crystal; space group; method; interband ε2 (1 eV)
Sc3Ti4Y11Zn10; Pnma; ML-r2SCAN meta-GGA; 36.4